ML-DD-r²SCANH with spin-orbit coupling predicts that the rubidium lithium thorium oxide RbLiThO3 in Cmcm has an excess of the least direct gap over the band gap by DD-r2SCANH of 0.08 eV.

ML-HSE06 hybrid DFT gives Te vacancy in Na2UIn3Cu5Te3S7 in I212121 (remark: further charges may be stable) a transition level below conduction band (0/-1) of 0.4 eV.

ML-r²SCAN+rVV10 gives P63mc BeO(11-20) covered by Fm-3m KBr(110) a shortest distance across of 2.6 Å.

ML-GW (G₀W₀@r²SCAN) gives Ga2BN3 in Imm2 an estimated least direct gap of 4.1 eV.

ML-r2SCAN meta-GGA predicts that intermetallic CuGaAu4Zn2 in P1 has an interband ε2 (1 eV) of 42.

ML-r2SCAN meta-GGA gives the cobalt manganese gallium nitride CoMn2GaN in P4/mmm a plasmonic quality −ε1/ε2 at 633 nm of 0.0.

ML-r2SCAN meta-GGA predicts that AcGd2HfZr2As6 in F222 has a lowest plasma frequency of 3.3 eV.

ML-r2SCAN meta-GGA gives intermetallic La2PdGa8 in P4/mmm a Debye temperature of 298 K.

ML-r²SCAN+rVV10 with HSE06 band edges predicts that H_i in HgIn4P4S in R3m (in the growth environment that most promotes this defect) (remark: further charges may be stable) has a formation energy with Fermi level at valence band top (charge 0) of 1.6 eV.

ML-r2SCAN meta-GGA gives CsRbMn3NbHg in R3m an absorption of a small sphere in water (700 to 1350 nm) of 6.8 μm²/μm³.

ML-r²SCAN+U gives the cerium zirconium oxide Ce2Zr2O7 in Cmc21 a transverse sound speed of 3.1 km/s.

ML-r2SCAN meta-GGA gives intermetallic TmPdAl in P-62m a plasmonic quality −ε1/ε2 at 633 nm of 0.1.

ML-r2SCAN meta-GGA predicts that intermetallic NaCo3Ga9 in C2/m has a density of 6.8 g/cm³.

ML-r²SCAN+rVV10 predicts that the barium silver selenide Ba2AgSe3 in Cmcm has a highest plasma frequency of 2.0 eV.

ML-r²SCAN shifted to the HSE06 gap predicts that the barium beryllium nitride BaBe2N2 in I4/mmm has an estimated onset above band gap of 0.42 eV.

ML-r2SCAN meta-GGA predicts that Y8CAs3S3 in R-3m has a least unscreened plasma energy over polarisations of 3.0 eV.